# Neural-network predictions for materials that may not exist

Task: estimate the ML-DFT-r2SCAN result for ordered Zn0.2Cd0.8Te (I-4).
Answer: ε∞ (r2SCAN) 7.56

Q: What does ML-DFT-r2SCAN give for NbPbLiS4 (I-4)?
A: The ε∞ (r2SCAN) is 6.84.

Task: estimate the ML-DFT-HSE06 result for Fe8CaSr2BaO14 (Cc).
Answer: high-frequency relative permittivity 4.23

Task: estimate the ML-DFT-HSE06 result for Li10GeAsIN6 (C2/m).
Answer: high-frequency relative permittivity 4.26

Task: estimate the ML-HSE06, on the structure from r²SCAN result for MoBa3O6 (P1).
Answer: high-frequency relative permittivity 4.03

Q: What does ML-DFT-HSE06 give for Cu5Re3BW2O23 (P3)?
A: The high-frequency relative permittivity is 3.40.

Q: What does ML-DFT-HSE06 give for NbTaSr5Na2O16 (Fmm2)?
A: The high-frequency relative permittivity is 3.07.

Task: estimate the ML-DFT-HSE06 result for MnHfO4 (Cmmm).
Answer: high-frequency relative permittivity 5.85

Q: What does ML-DFT-HSE06 give for Ti3Gd2O9 (P-1)?
A: The high-frequency relative permittivity is 4.73.

Task: estimate the ML-DFT-HSE06 result for V2NiMg2O8 (C2/c).
Answer: high-frequency relative permittivity 3.91

Q: What does ML-DFT-HSE06 give for FeMn7Cu8O16 (P-1)?
A: The high-frequency relative permittivity is 5.92.

Q: What does ML-r²SCAN+U and HSE06 give for NiCo6MnO8 (C2/m)?
A: The high-frequency relative permittivity is 5.15.

Task: estimate the ML-r²SCAN and r²SCAN+rVV10 result for Pb4SrSe5 (Immm).
Answer: high-frequency relative permittivity 12.7

Q: What does ML-HSEsol give for K4Ra2As3Au3 (Fm-3m)?
A: The high-frequency relative permittivity is 7.79.

Q: What does ML-r²SCANh give for IrNa2N (P3_121)?
A: The high-frequency relative permittivity is 9.7.

Q: What does ML-DFT-HSE06 give for Zn2BeMgTe4 (R3m)?
A: The high-frequency relative permittivity is 6.54.

Q: What does ML-DFT-r2SCAN give for Ag3PtF7 (Cm)?
A: The high-frequency relative permittivity is 3.53.

Q: What does ML-r²SCAN and r²SCAN+rVV10 give for Hg2AgBSe4 (Pmn2_1)?
A: The high-frequency relative permittivity is 9.9.

Task: estimate the ML-DFT-r2SCAN result for GaBiO3 (R3c).
Answer: ε∞ (r2SCAN) 5.58

Q: What does ML-DFT-HSE06 give for CrCsGeTe3 (P1)?
A: The high-frequency relative permittivity is 8.3.

Q: What does ML-r²SCAN+U and HSE06 give for Pt3V3Ba4O16 (P6_3mc)?
A: The high-frequency relative permittivity is 5.11.

Task: estimate the ML-DFT-r2SCAN result for ScKBr4 (P2_1/c).
Answer: ε∞ (r2SCAN) 3.14

Task: estimate the ML-DFT-r2SCAN result for K3FeO3 (P213).
Answer: ε∞ (r2SCAN) 3.04

Task: estimate the ML-DFT-r2SCAN result for BiAsO3 (P2_1/c).
Answer: ε∞ (r2SCAN) 5.07

Task: estimate the ML-r²SCAN+U and HSE06 result for V3LaO9 (C2/c).
Answer: high-frequency relative permittivity 3.37

Q: What does ML-r²SCAN+U and HSE06 give for Mg4PO5 (Cmc21)?
A: The high-frequency relative permittivity is 3.29.

Task: estimate the ML-DFT-HSE06 result for Sc3Fe5O12 (I2_12_12_1).
Answer: high-frequency relative permittivity 4.76

Q: What does ML-DFT-HSE06 give for Ti3Na2Br8 (P-6m2)?
A: The high-frequency relative permittivity is 3.41.

Task: estimate the ML-r²SCAN and HSE06 result for CuGe16F31 (P1).
Answer: high-frequency relative permittivity 2.88

Task: estimate the ML-DFT-r2SCAN result for Al3O3N (R-3m).
Answer: high-frequency relative permittivity 3.38

Q: What does ML-r²SCAN and r²SCAN+rVV10 give for MoNI (R-3m)?
A: The high-frequency relative permittivity is 10.8.

Q: What does ML-DFT-r2SCAN give for IrAsSi (P2_1/c)?
A: The high-frequency relative permittivity is 19.1.